About these data: all values are estimated by a machine-learned model of the named method and are neither calculated nor measured. Some random noise has been added.

The ML-estimated r²SCAN+rVV10 number for the relaxed work of separation (cost per unit area of detaching the film, with the impurity on the more favourable face) of Bi(0001) deposited over chlorine at 0.43 monolayer coverage on molybdenum disilicide-structured MoSi2(110) (remark: this method has passed no lab check, and failed one on pairs that react) is 0.6 J m-2.
For the Au(111)/rutile-structured RuO2(110) boundary decorated with chromium at a dose of 6.8e14 cm^-2 (remark: this method has passed no lab check, and failed one on pairs that react), we find the ML-estimated r²SCAN+rVV10 relaxed separation energy per unit area to be 1.57 J m-2.
As for the Au(001)/scheelite-structured HfGeO4(001) interface with 0.77 ML of carbon (remark: not checked against measurements), the separation energy per unit area (after relaxation, impurity kept on the side that minimizes the energy) with ML-estimated r2SCAN meta-GGA comes out at 0.2 J m-2.
Turning to Au(001) on CrB-structured TaB(101) with 2.5e14 atoms/cm² of oxygen between them (remark: not checked against measurements), the ML-estimated r2SCAN meta-GGA relaxed interfacial work of separation amounts to about 1.8 J m-2.
Result for the Al(111)/Nb-terminated aluminium diboride-structured NbB2(0001) interface with 13.7 atoms of sulfur per square nanometre (remark: this method has passed no lab check, and failed one on pairs that react), ML-estimated r²SCAN+rVV10 level, relaxed work of separation (impurity left on the energetically preferred surface): 1.7 J m-2.
